{"compound": "ScAs deposited on Ge (110)", "method": "ML-r2SCAN with HSE06 band edges", "remark": "this method failed a lab check", "electron barrier [eV]": 0.5}
{"compound": "RhIn deposited on InAs (001)", "method": "ML-r2SCAN with HSE06 band edges", "remark": "this method failed a lab check", "electron barrier [eV]": -0.4}
{"compound": "La4Rh3 deposited on AlN (000-1)", "method": "ML-r2SCAN with HSE06 band edges", "remark": "this method failed a lab check", "electron barrier [eV]": 2.8}
{"compound": "IrSn2 deposited on InAlP2 (001)", "method": "ML-r2SCAN with HSE06 band edges", "remark": "this method failed a lab check", "electron barrier [eV]": 1.2}